A fitted model's guesses for possibly hypothetical materials (not first-principles results)

an ML model of a dielectric-dependent hybrid+SOC run on Y0.5La0.5ScO3/PbHfO3 heterostructure, (001) orientation, at the in-plane lattice constant of PbZrO3 (remark: this method failed a lab check) finished: ΔEv (first layer relative to the second layer) = -0.78 eV
an ML model of a dielectric-dependent hybrid+SOC run on β-Ga0.75Al1.25O3/β-Al1.25In0.5Ga0.25O3 heterostructure, (001) orientation, at the in-plane lattice constant of β-Al1.5In0.5O3 (remark: this method failed a lab check) finished: ΔEv (first layer relative to the second layer) = -0.11 eV
an ML model of a dielectric-dependent hybrid+SOC run on β-Ga2O3/β-Al0.5In0.5GaO3 on β-In0.5Ga1.5O3(001) (remark: this method failed a lab check) finished: ΔEv (first layer relative to the second layer) = -0.09 eV
an ML model of a dielectric-dependent hybrid+SOC run on BaTi0.75Sn0.25O3/BaSnO3 heterostructure, (001) orientation, at the in-plane lattice constant of BiAl0.5Y0.5O3 (remark: this method failed a lab check) finished: ΔEv (first layer relative to the second layer) = 0.60 eV
an ML model of a dielectric-dependent hybrid+SOC run on β-Ga1.5Al0.5O3/β-Al0.5In0.25Ga1.25O3 heterostructure, (−201) orientation, at the in-plane lattice constant of β-Al0.75Ga1.25O3 (remark: this method failed a lab check) finished: ΔEv (first layer relative to the second layer) = -0.24 eV
an ML model of a dielectric-dependent hybrid+SOC run on β-In0.5Al0.5GaO3/β-Al0.25In0.25Ga1.5O3 heterostructure, (001) orientation, at the in-plane lattice constant of β-In0.25Ga1.75O3 (remark: this method failed a lab check) finished: ΔEv (first layer relative to the second layer) = 0.15 eV
an ML model of a dielectric-dependent hybrid+SOC run on NaTaO3/Bi0.5La0.5ScO3 heterostructure, (001) orientation, at the in-plane lattice constant of BiAl0.5Lu0.5O3 (remark: this method failed a lab check) finished: ΔEv (first layer relative to the second layer) = -1.10 eV
an ML model of a dielectric-dependent hybrid+SOC run on β-Al0.25In0.5Ga1.25O3/β-Ga2O3 heterostructure, (010) orientation, at the in-plane lattice constant of β-Al0.75In0.5Ga0.75O3 (remark: this method failed a lab check) finished: ΔEv (first layer relative to the second layer) = 0.08 eV
an ML model of a dielectric-dependent hybrid+SOC run on BaTiO3/Ba0.5Pb0.5Hf0.75Ti0.25O3 heterostructure, (001) orientation, at the in-plane lattice constant of Sr0.5Pb0.5HfO3 (remark: this method failed a lab check) finished: ΔEv (first layer relative to the second layer) = -0.10 eV
an ML model of a dielectric-dependent hybrid+SOC run on YScO3/Ag0.5K0.5NbO3 heterostructure, (001) orientation, at the in-plane lattice constant of KTaO3 (remark: this method failed a lab check) finished: ΔEv (first layer relative to the second layer) = -0.45 eV
an ML model of a dielectric-dependent hybrid+SOC run on PbTiO3/LaY0.5Al0.5O3 heterostructure, (001) orientation, at the in-plane lattice constant of PrScO3 (remark: this method failed a lab check) finished: ΔEv (first layer relative to the second layer) = 1.17 eV
an ML model of a dielectric-dependent hybrid+SOC run on β-Ga0.5Al1.5O3/β-AlGa0.5In0.5O3 heterostructure, (−201) orientation, at the in-plane lattice constant of β-Al1.5Ga0.5O3 (remark: this method failed a lab check) finished: ΔEv (first layer relative to the second layer) = -0.72 eV
an ML model of a dielectric-dependent hybrid+SOC run on SrHfO3/SrHf0.5Zr0.5O3 heterostructure, (001) orientation, at the in-plane lattice constant of LaAl0.25In0.75O3 (remark: this method failed a lab check) finished: ΔEv (first layer relative to the second layer) = 0.01 eV
an ML model of a dielectric-dependent hybrid+SOC run on β-Al0.5In0.5GaO3/β-Al0.5In0.25Ga1.25O3 on β-In0.25Ga1.75O3(010) (remark: this method failed a lab check) finished: ΔEv (first layer relative to the second layer) = 0.09 eV
an ML model of a dielectric-dependent hybrid+SOC run on Ca0.5Sr0.5TiO3/BaTiO3 heterostructure, (001) orientation, at the in-plane lattice constant of AgNbO3 (remark: this method failed a lab check) finished: ΔEv (first layer relative to the second layer) = -0.16 eV
an ML model of a dielectric-dependent hybrid+SOC run on BaTiO3/Na0.5Ag0.5Nb0.25Sb0.75O3 heterostructure, (001) orientation, at the in-plane lattice constant of SrHfO3 (remark: this method failed a lab check) finished: ΔEv (first layer relative to the second layer) = 0.05 eV
an ML model of a dielectric-dependent hybrid+SOC run on Sr0.5Pb0.5SnO3/Ba0.5Sr0.5HfO3 on LaScO3(001) (remark: this method failed a lab check) finished: ΔEv (first layer relative to the second layer) = 0.90 eV
an ML model of a dielectric-dependent hybrid+SOC run on NaNbO3/AgTaO3 heterostructure, (001) orientation, at the in-plane lattice constant of BiAl0.25Sc0.75O3 (remark: this method failed a lab check) finished: ΔEv (first layer relative to the second layer) = -0.58 eV
an ML model of a dielectric-dependent hybrid+SOC run on β-Ga2O3/β-Ga0.75Al1.25O3 heterostructure, (001) orientation, at the in-plane lattice constant of β-Ga2O3 (remark: this method failed a lab check) finished: ΔEv (first layer relative to the second layer) = 0.19 eV
an ML model of a dielectric-dependent hybrid+SOC run on PbHfO3/YIn0.5Ga0.5O3 heterostructure, (001) orientation, at the in-plane lattice constant of La0.5Bi0.5Al0.25Sc0.75O3 (remark: this method failed a lab check) finished: ΔEv (first layer relative to the second layer) = 0.93 eV
an ML model of a dielectric-dependent hybrid+SOC run on SrTiO3/LaIn0.75Sc0.25O3 heterostructure, (001) orientation, at the in-plane lattice constant of KTaO3 (remark: this method failed a lab check) finished: ΔEv (first layer relative to the second layer) = 0.18 eV
an ML model of a dielectric-dependent hybrid+SOC run on Pb0.5Sr0.5TiO3/LaLu0.5Al0.5O3 heterostructure, (001) orientation, at the in-plane lattice constant of BaHf0.75Sn0.25O3 (remark: this method failed a lab check) finished: ΔEv (first layer relative to the second layer) = 0.65 eV
an ML model of a dielectric-dependent hybrid+SOC run on Sr0.5Pb0.5TiO3/PbHfO3 on Ba0.5Sr0.5ZrO3(001) (remark: this method failed a lab check) finished: ΔEv (first layer relative to the second layer) = 0.12 eV
an ML model of a dielectric-dependent hybrid+SOC run on SrTiO3/CaTiO3 on NdGaO3(001) (remark: this method failed a lab check) finished: ΔEv (first layer relative to the second layer) = 0.20 eV